ML estimates (not first-principles results)

At the ML-DFT-r2SCAN level, monoclinic LaNaSrSe3 (No. 11) shows a largest ωLO among the polar modes of 228 cm⁻¹.

According to ML-r2SCAN+rVV10 and HSE06, orthorhombic CaNa6S4 (No. 71) has a largest ωLO among the polar modes of 331 cm⁻¹.

At the ML-DFT-r2SCAN level, monoclinic BeMnCaP2 (No. 15) shows a largest ωLO among the polar modes of 551 cm⁻¹.

According to ML-r2SCAN and r2SCAN+rVV10, monoclinic LuCl3 (No. 12) has a largest ωLO among the polar modes of 300 cm⁻¹.

According to ML-r2SCAN and r2SCAN+rVV10, orthorhombic GaAlSr2O5 (No. 36) has a largest ωLO among the polar modes of 786 cm⁻¹.

At the ML-r2SCAN and HSE06 level, orthorhombic LaCsO2 (No. 62) shows a largest ωLO among the polar modes of 509 cm⁻¹.

According to ML-r2SCAN and r2SCAN+rVV10, rhombohedral Te4Si9 (No. 148) has a largest ωLO among the polar modes of 448 cm⁻¹.

According to ML-r2SCAN and r2SCAN+rVV10, monoclinic AlGaInAs3 (No. 15) has a largest ωLO among the polar modes of 384 cm⁻¹.

According to ML-r2SCAN and HSE06, monoclinic Sr4BaTe5 (No. 12) has a largest ωLO among the polar modes of 161 cm⁻¹.

At the ML-r2SCAN and r2SCAN+rVV10 level, monoclinic HPO3 (No. 14) shows a largest ωLO among the polar modes of 3144 cm⁻¹.

At the ML-DFT-r2SCAN level, orthorhombic TiCaO3 (No. 74) shows a largest ωLO among the polar modes of 783 cm⁻¹.

At the ML-DFT-r2SCAN level, cubic CaKF3 (No. 221) shows a largest ωLO among the polar modes of 515 cm⁻¹.